Values estimated by a neural network for real and hypothetical materials (not first-principles results).

interface between crystalline MgReN2 and amorphous hafnium oxide / ML-r2SCAN (remark: a learned potential made the glass; this method failed a lab check) / effective work function 3.9 eV
interface between crystalline Sc3WRe4 and amorphous alumina / ML-r2SCAN (remark: a learned potential made the glass; this method failed a lab check) / effective work function 3.7 eV